ML-r2SCAN+rVV10 with HSE06 band edges predicts that the sillenite-type Bi12GeO20 (110)/orthorhombic Zn2SnO4 (010) [spinel (110)] heterojunction has a valence band offset (Bi12GeO20 relative to Zn2SnO4) of 0.30 eV.
ML-r2SCAN+rVV10 gives amorphous Ta36Zr35Al20Mo9 oxide (remark: a learned potential made the glass) a volumetric mass density of 6.07 g/cm3.
ML-DFT (PBEsol) gives Sc6BSb in Pm-3 a bulk modulus B of 72 GPa.
ML-r2SCAN+U+rVV10 and HSE06 predicts that Na3TiCl6 in P21/c has a total (electronic + ionic) dielectric constant of 8.9.
ML-r2SCAN+rVV10 gives Fe(110) on Al-ended Ti2AlC(0001) (211 MAX structure) (remark: this method failed a lab check) an interfacial work of separation of 3.87 J/m².
ML-r2SCAN meta-GGA gives Ba3Cu2O5 in Cm a hole mass of 1.71 m_e.
ML-r2SCAN meta-GGA gives a (31-1)-oriented CeCdBr6 surface in C2/m (from the bulk band edges) an ionization energy of 7.32 eV.
ML-r2SCAN meta-GGA predicts that Ti2Ta6Mo in P-3m1 has a plasma frequency of 4.48 eV.
ML-r2SCAN+rVV10 gives a (120)-oriented Li7O3 surface in Pmmn a WF of 2.45 eV.
ML-r2SCAN+rVV10 gives a (100)-oriented VMn7 surface in P4/mmm a surface energy of 2.04 J/m².
ML-r2SCAN+U predicts that Ba8Pt8MoTe7O48 in P312 has a bulk modulus B of 97 GPa.
an ML model of the study of a defect (r2SCAN, against HSE06's band edges) gives a Cu atom occupying a Gd lattice site in Gd5Y3O12 in I212121 (remark: further charges may be stable) an energy of formation of the defect with the Fermi energy at the gap centre, in the growth limit that favours it of 1.35 eV.
ML-r2SCAN meta-GGA gives the (10-12) surface of BaFePuO6 in P-31c a surface energy of 0.56 J/m².
ML-r2SCAN meta-GGA predicts that aluminum-iron-magnesium-yttrium metallic glass (46 at.% Al, 29 at.% Fe, 15 at.% Mg and 10 at.% Y) (remark: a learned potential made the glass; the modulus is about 15% above a fully relaxed glass's) has an E-modulus of 92 GPa.
ML-r2SCAN meta-GGA predicts that Mg2C9 in C2/m has a predicted bandgap energy of 0.00 eV.
ML-r2SCANh gives BeHfO3 in R-3 (remark: without LO-TO splitting) a top zone-centre optical mode of 816 cm^-1.
ML-HSE06 hybrid DFT predicts that Nd(SeO3)Cl in Pnma has a high-frequency dielectric constant ε_∞ of 3.04.
ML-r2SCAN with HSE06 band edges gives an In antisite on the N site in Mg2InAsN4 in Pmn21 (remark: further charges may be stable) a donor level (+/0) above E_v of 2.30 eV.
ML-r2SCAN+rVV10 with HSE06 band edges gives a hexagonal LaZn5 (10-10) contact on cubic SiC2N4 (100) (remark: this method failed a lab check) an n-SBH of 2.64 eV.
ML-r2SCAN+rVV10 gives bilayer NbCoTe2 (remark: this method failed a lab check) a work of adhesion of 0.372 J/m².
ML-HSE06 hybrid DFT predicts that C on O's site in Tm3B5O12 in Pmna (remark: further charges may be stable; 4f levels left out) has a donor level (+/0) above E_v of 2.58 eV.
ML-HSE06 on a learned potential's paths gives migration of the Ca vacancy in CaTe2 in I4/mcm (ion charge: 2, path: the easiest) a migration energy barrier of 0.89 eV.
ML-r2SCAN meta-GGA predicts that W-doped Pd at 650 K has a grain-boundary segregation free energy ΔG_seg of -0.15 eV.
ML-r2SCAN+rVV10 gives a-Bi-Ta-Hf-O (cation ratio Bi:Ta:Hf = 67:18:15) (remark: a learned potential made the glass) a volumetric mass density of 8.65 g/cm3.